A fitted model's guesses for possibly hypothetical materials:

[ML-r²SCAN] Be dissolved in Ti at 900 K: free energy of segregation to grain boundaries = -0.4 eV
[ML-HSE] K3Al2Sb3 (Cmcm), (011) surface, from the bulk band edges: ionization potential = 3.5 eV
[ML-GGA-PBEsol] (10-11) Sc2Ti3BAs3 surface (P63/mcm): work function = 3.5 eV
[ML-r²SCAN] (1 1 1) Sn2CuGa4 surface (P4/mmm): surface energy = 0.5 J/m²
[ML-HSE] AgZn2AlS4 (I-42m), N_S (remark: further charges may be stable): transition level above valence band (0/-1) = 0.6 eV
[ML-PBE0] YScO3 (Ibca): energy of formation = -3.7 eV per atom
[ML-r²SCAN] (0 0 1) La3AsO7 surface (Cmcm): surface energy = 0.9 J/m²
[ML-r²SCAN+rVV10] Ce(001) on Nb2C(01−11) (anti-CdI2 structure) (remark: this method failed a lab check): work of separation = 3.1 J/m²
[ML-r²SCAN] LiSrCuO2 (P-1), Sr–Li exchange defect, charge: 0: energy to exchange two nearby atoms = 2.1 eV
[ML-r²SCAN+rVV10 with HSE06 band edges] AlAs(110) grown on ScNiSb(110): valence offset (film less substrate) = -1.2 eV
[ML-r²SCAN+rVV10] ordered CsYHgTe1.5Se1.5 (Cmce): hole mass = 0.6 m_e
[ML-r²SCAN] Ca5Zn2Fe3Si4Pd7 (I4/mmm): predicted band gap = 0.0 eV
[ML-r²SCAN] SnGe (R-3m): energy of formation = 0.0 eV per atom
[ML-r²SCAN] Sr2GeAs2 (Cmc21): mean electron mass = 0.4 electron masses
[ML-r²SCAN0] Na2Ge4Se9 (P212121) (remark: without LO-TO splitting): top optical phonon = 328 cm⁻¹
[ML-r²SCAN+rVV10] CS2 (Cmce), (201) surface: surface energy = 0.1 J/m²